ML-DFT-r2SCAN gives PtNiY2Ge (P4/mmm, #123) an interband ε2 (3 eV) of 10.8.
ML-r²SCAN+rVV10 predicts that TiTaTe4 (P-6m2, #187) has a least unscreened plasma energy over polarisations of 0.74 eV.
ML-r²SCAN+U+rVV10 shifted to the HSE06 gap predicts that TcNiBr6 (P-31m, #162) has a birefringence at 589 nm of 0.249.
ML-r²SCAN+rVV10 gives Ca2Rb3Br2Cl5 (I4/mmm, #139) a distance to the next valence band of 0.000 eV.
ML-DFT-r2SCAN predicts that Ti2Rh3 (R-3m) has an interband ε2 (5 eV) of 11.9.
ML-DFT-r2SCAN gives CaKI3 (Immm, #71) an electron Frohlich coupling of 4.5.
ML-DFT-r2SCAN predicts that Sc3Ti2ZrN6 (P-1) has a Young's modulus of 434 GPa.
ML-r²SCAN+rVV10 predicts that Li (110)/Pt2Si (112) (remark: this method failed a lab check) has a work of adhesion (at most twice the metal's surface energy) of 1.12 J/m².
ML-DFT-HSE06 gives RbLa2PS2 (R-3m) a predicted least direct gap of 1.94 eV.
ML-HSE06 with spin–orbit coupling gives Al0.5625Ga0.4375As0.625Sb0.375/Al0.8125Ga0.1875As0.6875P0.3125 on In0.0625Al0.9375P(001) a predicted second layer's gap of 1.86 eV.
ML-r²SCAN+rVV10 gives SnSrNaPO6 (P21, #4) a Young's modulus of 223 GPa.
ML-r²SCAN shifted to the HSE06 gap predicts that ScCuSrSeS2 (Cmcm, #63) has a refractive index at 589 nm of 2.82.
ML-DFT-r2SCAN predicts that Al3Be2Zn2Li3S10 (P-1, #2) (at 300 kelvin) has a frequency below which heat is carried (50%) of 48.7 cm-1.
ML-DFT-HSE06 gives Rb3CoP2S8 (P21) a birefringence of 0.253.
ML-DFT-r2SCAN gives Al13In3S21 (Cm, #8) an ionic permittivity of 10.0.
ML-DFT-r2SCAN predicts that Ga2AsP3 (Pm) has a largest longitudinal d of 1.1 pC/N.
ML-r²SCAN with spin–orbit coupling predicts that C3H6AuIMg2S (P21/c, #14) has a conduction spin splitting of 0.0 meV.
ML-DFT-r2SCAN predicts that Al4Cu3TiLa2 (P-4m2, #115) has a states at the Fermi level of 0.586 per eV per atom.
ML-r²SCAN+rVV10 predicts that CaCu2O2 (Pnma) has a lead of parallel spins over the best other order of -15 meV per magnetic atom.
ML-DFT-r2SCAN predicts that Cu8Ca3O11 (Ama2, #40) has a total infrared intensity of 10925 km/mol.
ML-DFT-r2SCAN predicts that PdIn4Y (F-43m, #216) has a formation energy with spin-orbit coupling of -0.42 eV/atom.
ML-r²SCAN shifted to the HSE06 gap gives BeRbCl3 (Pnma, #62) a predicted onset above band gap of 0.217 eV.
ML-DFT-r2SCAN gives CuPt2B (Immm, #71) a reflectance (633 nm) of 56.3 %.
ML-r²SCAN+rVV10 and r²SCAN gives Pr2SrTe4 (I-42d, #122) a highest polar longitudinal frequency of 163 cm-1.